Estimates for ideal, clean interfaces

Task: estimate the ML-r2SCAN+rVV10 result for a hexagonal V$_2$GaC (0001)/cubic ZrB$_{12}$ (111) stack.
Answer: W$_{sep}$ 7.65 J m⁻²